# A fitted model's guesses for possibly hypothetical materials (not first-principles results)

ML-DFT (r2SCAN) run on DyCu4Ga8 (No. 139) finished: free-carrier plasma frequency = 5.18 eV
ML-DFT (r2SCAN) run on NbFeNi4 (No. 216) finished: free-carrier plasma frequency = 2.95 eV
ML-DFT (r2SCAN) run on ScIrZn11 (C2/m) finished: free-carrier plasma frequency = 4.46 eV
ML-DFT (r2SCAN) run on Ca5Pt2Zn2 (No. 123) finished: free-carrier plasma frequency = 3.79 eV
ML-DFT (r2SCAN) run on Ba4Sr8In3Pt3 (No. 15) finished: free-carrier plasma frequency = 1.42 eV
ML-r²SCAN+rVV10 run on NbSe3 (No. 11) finished: free-carrier plasma frequency = 2.59 eV
ML-r²SCAN, from the Fermi surface run on La2MnZnN (P4/mmm) finished: average plasma frequency = 2.96 eV
ML-DFT (r2SCAN) run on Nb8Mn (No. 139) finished: free-carrier plasma frequency = 5.22 eV
ML-DFT (r2SCAN) run on Nd2Zn4Mo11W5 (No. 65) finished: free-carrier plasma frequency = 3.25 eV
ML-DFT (r2SCAN) run on AuPt2Cu (No. 123) finished: free-carrier plasma frequency = 6.95 eV
ML-DFT (r2SCAN) run on Mg6Mn4Zn5 (Cm) finished: free-carrier plasma frequency = 3.04 eV
ML-DFT (r2SCAN) run on DyNCuSi2 (No. 119) finished: intraband plasma energy at the r2SCAN level = 4.24 eV